A fitted model's guesses for possibly hypothetical materials

Task: estimate the ML-r²SCAN+rVV10 result for the (101) surface of Al3SbTe2Se (space group Pca21).
Answer: ionization energy 5.43 eV

Q: What does ML-r2SCAN meta-GGA give for the (01-13) surface of SrZn2As2 (space group P-3m1)?
A: The ionization energy is 3.87 eV.

Q: What does ML-r²SCAN+rVV10 give for CsPrMgTe3(010) surface (space group Cmcm) (remark: 4f levels left out)?
A: The ionization energy is 3.41 eV.

Task: estimate the ML-r2SCAN meta-GGA result for the (010) surface of Na2MnSe2 (space group Ibam).
Answer: ionization energy 4.39 eV